Machine-learning estimates for possibly hypothetical materials (not calculations)

[ML-hybrid DFT (HSE06)] monoclinic Cs12BaPt3Br14F6 in P2_1/m: estimated least direct gap = 3.28 eV
[ML-hybrid DFT (HSE06)] trigonal PbGeCl6 in P-31c: estimated least direct gap = 4.15 eV
[ML-hybrid DFT (HSE06)] orthorhombic KTa3O8 in Ibam: estimated least direct gap = 4.79 eV
[ML-r²SCAN+rVV10] rhombohedral BaSrTe2 in R-3m: estimated least direct gap = 2.58 eV
[ML-r²SCAN+U] cubic Tl2CaNiF6 in Fm-3m: estimated least direct gap = 4.57 eV
[ML-hybrid DFT (HSE06)] orthorhombic Cs2SrS2 in Ima2: estimated least direct gap = 3.64 eV
[ML-r²SCAN+rVV10] monoclinic C5H5CuIN3O in C2/c: estimated least direct gap = 0.93 eV
[ML-hybrid DFT (HSE06)] Sn8GeMo3O27 in P21/c: estimated least direct gap = 3.10 eV
[ML-hybrid DFT (HSE06)] tetragonal Cs2PoI6 in I4/m: estimated least direct gap = 2.45 eV
[ML-r²SCAN+rVV10] Ca3Bi4Cr2O19 in R-3: estimated least direct gap = 1.85 eV
[ML-r²SCANh] monoclinic Ca2Ti3O8 in C2/m: estimated least direct gap = 4.40 eV
[ML-DFT (r2SCAN)] RbLi2As in Pmmn: estimated least direct gap = 1.18 eV
[ML-hybrid DFT (HSE06)] rhombohedral TlBi2YO6 in R3: estimated least direct gap = 3.78 eV
[ML-DFT (r2SCAN)] FrZnF3 in Pm-3m: estimated least direct gap = 4.87 eV
[ML-hybrid DFT (HSE06)] triclinic In3Ag3Bi2Se8O in P-1: estimated least direct gap = 1.50 eV
[ML-r²SCAN+rVV10] orthorhombic SrLaAuS3 in Ibam: estimated least direct gap = 1.59 eV
[ML-r²SCAN+U] trigonal NiMnSn(PO4)2F2 in P-3m1: estimated least direct gap = 2.93 eV
[ML-r²SCAN+U] triclinic Y8Cu7O19 in P-1: estimated least direct gap = 1.51 eV
[ML-hybrid DFT (HSE06)] orthorhombic Ag2ZnSiTe2S2 in Fmm2: estimated least direct gap = 0.96 eV
[ML-r²SCAN+rVV10] rhombohedral YTlIn3IrBr12 in R3: estimated least direct gap = 2.33 eV
[ML-hybrid DFT (HSE06)] In4TaF9 in P-43m: estimated least direct gap = 3.50 eV
[ML-hybrid DFT (HSE06)] monoclinic C4H10N2S in P2_1/c: estimated least direct gap = 4.94 eV
[ML-hybrid DFT (HSE06)] rhombohedral Rb3La3NpS8 in R-3m: estimated least direct gap = 2.98 eV
[ML-hybrid DFT (HSE06)] triclinic C14H8Br6 in P-1: estimated least direct gap = 3.90 eV